Estimated by a model fitted to DFT

{"compound": "diamond cubic Si", "space_group": "Fd-3m", "system": "P on Si's site next to interstitial vanadium (V, which isn't a vacancy)", "method": "ML-HSE06", "pair binding energy (positive means attraction) for P_Si• + vanadium_i× → (P_Si-vanadium_i)• [eV]": 0.19}
{"compound": "rhombohedral perovskite LaAlO3", "system": "Ge_La-In_Al pair", "method": "surrogate HSE06", "remark": "shallow levels aren't counted", "transition level above valence band (+1/-1) [eV]": 3.53}